Calculated results with some random noise added

{"compound": "tetragonal ZrSiO4 (zirconium silicate)", "space_group": "I41/amd", "system": "interstitial nickel diffusion, zircon-type, neutral charge state", "method": "approximate r2SCAN", "migration barrier (along [0 0 1]) [eV]": 0.78}
{"compound": "wurtzite GaN", "space_group": "P63mc", "system": "C on N's site next to In on Ga's site", "method": "approximate HSE06", "remark": "C_N–In_Ga(+5) may not be converged", "transition level above valence band (+5/+3) [eV]": 0.69}